Within ML-HSE06 with spin–orbit coupling, a Ge0.875Si0.125/Mg0.8125Zn0.1875S heterostructure on a (110) GaAs substrate (remark: this method failed a lab check) is found to have a barrier height for holes going from Si0.125Ge0.875 to Zn0.1875Mg0.8125S of 2.54 eV.
Within ML-HSE06 with spin–orbit coupling, a Cd0.4375Zn0.5625Se/GaSb0.375As0.625 heterostructure on a (001) InP substrate (remark: this method failed a lab check) is found to have a barrier height for holes going from Zn0.5625Cd0.4375Se to GaAs0.625Sb0.375 of -1.22 eV.
Within ML-HSE06 with spin–orbit coupling, a Mg0.75Cd0.25S/Ge0.5Si0.5 heterostructure on a (001) GaP substrate (remark: this method failed a lab check) is found to have a barrier height for holes going from Cd0.25Mg0.75S to Si0.5Ge0.5 of -2.23 eV.
Within ML-HSE06 with spin–orbit coupling, an AlP0.25As0.75/Ge heterostructure on a (001) Si substrate (remark: this method failed a lab check) is found to have a barrier height for holes going from AlAs0.75P0.25 to Ge of -1.37 eV.
Within ML-HSE06 with spin–orbit coupling, In0.25Ga0.75As0.125Sb0.875/InAs0.75Sb0.25 on GaSb(110) (remark: this method failed a lab check) is found to have a barrier height for holes going from In0.25Ga0.75As0.125Sb0.875 to InAs0.75Sb0.25 of 0.31 eV.
Al0.625Ga0.375Sb/Zn0.9375Cd0.0625Te on GaSb(110) was studied in ML-HSE06 with spin–orbit coupling (remark: this method failed a lab check), where its barrier height for holes going from Al0.625Ga0.375Sb to Zn0.9375Cd0.0625Te equals 0.58 eV.
Within ML-HSE06 with spin–orbit coupling, a Ga0.8125Al0.1875Sb/In0.4375Al0.5625As0.5625Sb0.4375 heterostructure on a (001) InAs substrate (remark: this method failed a lab check) is found to have a barrier height for holes going from Al0.1875Ga0.8125Sb to In0.4375Al0.5625As0.5625Sb0.4375 of 0.48 eV.
Sn/GaAs on GaAs0.8125Sb0.1875(001) was studied in ML-HSE06 with spin–orbit coupling (remark: this method failed a lab check), where its barrier height for holes going from Sn to GaAs equals 0.59 eV.
Within ML-HSE06 with spin–orbit coupling, an In0.1875Al0.8125As0.5P0.5/AlSb0.0625As0.9375 heterostructure on a (001) Zn0.9375Cd0.0625Se substrate (remark: this method failed a lab check) is found to have a barrier height for holes going from In0.1875Al0.8125As0.5P0.5 to AlAs0.9375Sb0.0625 of -0.26 eV.
an Al0.0625In0.9375As/In0.0625Ga0.9375P0.625Sb0.375 heterostructure on a (001) GaSb substrate was studied in ML-HSE06 with spin–orbit coupling (remark: this method failed a lab check), where its barrier height for holes going from In0.9375Al0.0625As to In0.0625Ga0.9375P0.625Sb0.375 equals -0.43 eV.
In0.1875Al0.125Ga0.6875Sb/Al0.9375Ga0.0625Sb on InAs(110) was studied in ML-HSE06 with spin–orbit coupling (remark: this method failed a lab check), where its barrier height for holes going from In0.1875Al0.125Ga0.6875Sb to Al0.9375Ga0.0625Sb equals 0.42 eV.
an In0.4375Ga0.5625As0.5P0.5/InP0.8125As0.1875 heterostructure on a (001) InP substrate was studied in ML-HSE06 with spin–orbit coupling (remark: this method failed a lab check), where its barrier height for holes going from In0.4375Ga0.5625As0.5P0.5 to InAs0.1875P0.8125 equals 0.22 eV.
Within ML-HSE06 with spin–orbit coupling, AlAs/GaAs0.8125Sb0.1875 on InP(001) (remark: this method failed a lab check) is found to have a barrier height for holes going from AlAs to GaAs0.8125Sb0.1875 of -0.71 eV.
a Zn0.375Mg0.625S0.5625Te0.4375/GaSb0.5As0.5 heterostructure on a (001) In0.625Al0.375As substrate was studied in ML-HSE06 with spin–orbit coupling (remark: this method failed a lab check), where its barrier height for holes going from Zn0.375Mg0.625S0.5625Te0.4375 to GaAs0.5Sb0.5 equals -1.27 eV.
a Zn0.125Cd0.875Se0.875Te0.125/MgTe0.6875Se0.3125 heterostructure on a (110) GaSb substrate was studied in ML-HSE06 with spin–orbit coupling (remark: this method failed a lab check), where its barrier height for holes going from Zn0.125Cd0.875Se0.875Te0.125 to MgSe0.3125Te0.6875 equals 0.05 eV.
Within ML-HSE06 with spin–orbit coupling, AlAs0.875P0.125/In0.25Ga0.75As0.6875P0.3125 on Ge(110) (remark: this method failed a lab check) is found to have a barrier height for holes going from AlAs0.875P0.125 to In0.25Ga0.75As0.6875P0.3125 of -0.56 eV.